Estimates for ideal, clean interfaces

crystal  method  remark  work of separation [J/m²]
orthorhombic Pd$_{2}$B(110)/zircon-type TbAsO$_{4}$(100) stack  ML-r²SCAN+rVV10  this method failed a lab check: work of separation  0.8
defect chalcopyrite ZnAl$_{2}$Te$_{4}$(100)/cubic InAs(100) stack  ML-r²SCAN+rVV10  -  0.9
cementite-type Cr$_{3}$C(001)/tetragonal CsN$_{3}$(100) stack  ML-r²SCAN+rVV10  this method failed a lab check: work of separation  1.2
V(110)/TaN(110) (rock salt type) interface  ML-r²SCAN+rVV10  this method has passed no lab check, and failed one on pairs that react  4.9
tetragonal CoPt(001)/tetragonal Cu$_{2}$CdSiTe$_{4}$(001) stack  ML-r²SCAN+rVV10  this method failed a lab check: work of separation  2.4
Mo(110)/molybdenum disilicide-structured MoSi$_{2}$(110) interface  ML-r²SCAN+rVV10  this method has passed no lab check, and failed one on pairs that react  4.7
cubic VN(100)/C49 HfGe$_{2}$(010) stack  ML-r²SCAN+rVV10  -  2.2
MgCu2-type YNi$_{2}$(111)/body-centered cubic Mo(110) stack  ML-r²SCAN+rVV10  -  3.5
hexagonal NbN(10-12)/rhombohedral CuRhO$_{2}$(10-11) stack  ML-r²SCAN+rVV10  this method failed a lab check: work of separation  4.7
CsCl-type VTc(110)/tetragonal CuInSe$_{2}$(110) stack  ML-r²SCAN+rVV10  this method failed a lab check: work of separation  2.3
P-3m1 HfTe2(0001) on Pnma ZrPtGe(001)  ML-r²SCAN+rVV10  -  1.1
cubic MnS(100)/normal spinel MgIn$_{2}$S$_{4}$(100) stack  ML-r²SCAN+rVV10  -  0.6
I4/mcm Nb5Ge3(110) on Pm-3m TbHg(110)  ML-r²SCAN+rVV10  -  2.9
I41/amd BaCu2O2(100) on P2/c YTaO4(001)  ML-r²SCAN+rVV10  -  1.1
orthorhombic Ti$_{6}$Ge$_{5}$(110)/tetragonal TiH$_{2}$(101) stack  ML-r²SCAN+rVV10  -  2.5
hexagonal K$_{3}$As(0001)/tetragonal YPO$_{4}$(110) stack  ML-r²SCAN+rVV10  -  0.7